Estimates for ideal, clean interfaces

B2 HoRh(111) grown on tetragonal PbClF(001) by ML-predicted r2SCAN+rVV10 (remark: this method failed a lab check: work of separation) => work of separation 1.16 J/m^2
orthorhombic CaTi₂O₄(010) grown on hexagonal Sm(0001) by ML-predicted r2SCAN+rVV10 => work of separation 2.53 J/m^2
P63/mmc AgCoO2(0001) on Pbcn MgNb2O6(100) by ML-predicted r2SCAN+rVV10 => work of separation 1.6 J/m^2
cubic MgPd(100) grown on cubic Ba₂MgWO₆(100) by ML-predicted r2SCAN+rVV10 (remark: this method failed a lab check: work of separation) => work of separation 1.28 J/m^2
cubic CoGa(111) grown on trigonal La₂O₃(011̄1) by ML-predicted r2SCAN+rVV10 (remark: this method failed a lab check: work of separation) => work of separation 1.78 J/m^2
rhombohedral KBrO₃(112̄0) grown on orthorhombic Au₂O₃(010) by ML-predicted r2SCAN+rVV10 => work of separation 1.18 J/m^2
hexagonal LiPd(0001) grown on hexagonal NbN(101̄0) by ML-predicted r2SCAN+rVV10 => work of separation 2.59 J/m^2
Im-3m Fe(110) on P6422 TaSi2(10-10) by ML-predicted r2SCAN+rVV10 => work of separation 3.91 J/m^2